Predictions of a model fitted to DFT for known or invented materials (not simulated directly)

BaCaSn (Pnma, no. 62), (101) surface, from the bulk band edges | ML-r2SCAN | E_vac − E_VBM: 2.69 eV